Compound  Symmetry  System  Theory  Remark  Result
KTaAs2O8  Pnma, #62  (100)-oriented surface, from the bulk band edges  ML-HSE06  -  valence band maximum below the vacuum level 8.93 eV
Ni2B on GaAs(110)  -  -  ML-r²SCAN  -  interfacial energy 1.30 J/m2
LaRh3 on InAlAs2(001)  -  -  ML-r2SCAN with HSE06 band edges  this method failed a lab check  barrier height ΦBn 0.35 eV
MgZnSiO4  P-3m1, #164  at 300 K  ML-r²SCAN  -  lattice contribution to thermal conductivity in the isotopically pure limit 8.2 W/mK